Estimates, from a fitted model

Columns: ML-estimated forbidden gap [eV]; ML-estimated dielectric constant
K1 Mo2 O6 Y1 0.88 16.4
BiSe0.99Te0.01Br 1.50 39.8
As1 Cs1 S5 Sn1 2.26 11.3
Sb3.2As0.8Se3S3 1.37 80
Cs0.97Rb0.03InSe2 2.75 8.8
Rb0.9Cs0.1VAg2S4 (Ama2) 1.60 8.8
As1 Cd3 I1 Se4 2.14 14.2
Lu4 Ni3 O9 2.39 17.9
TlInO0.2Te1.84 0.87 28.4
As2 Cs2 Pd1 Se6 1.29 11.0
Ho3VIn4O13 3.26 24.3
Sn0.69Ca0.31S 1.28 39.9
Dy5 S7 2.74 18.4
tellurium disulfide 1.82 16.2
Sn0.1Ti0.9PtGe 1.30 22.4
Gd0.3Ga0.7MnO3 1.98 18.6
Cd0.2Na2Te6Zn0.8Zr2 0.89 19.7
PbS0.9Te0.1 0.48 228
Zn0.14Hg0.86Te 0.14 18.7
Co0.24Sn0.76O2 2.65 13.5
Cl6 Li2 Te1 2.98 10.7
Ag0.03Na0.97Cl 7.21 5.7
Na1 Se7 Si1 Y3 (P63) 2.31 15.0
Ba1 Ca1 O7 Ta2 3.85 44.2
Ga4Ag2Te7 1.17 11.7
Ga3As3H14O19 5.17 6.4
Ag4 In2 S8 Sn1 Zn1 1.85 9.4
Pr0.1La1.9MnZnO6 2.01 24.4
Eu1 K4 Se3 1.99 7.4
K0.8Cs0.2CuF3 3.13 7.0
Rb2W0.2Mo0.8O4 4.65 6.4
Br1 Ga1 O1 4.35 6.8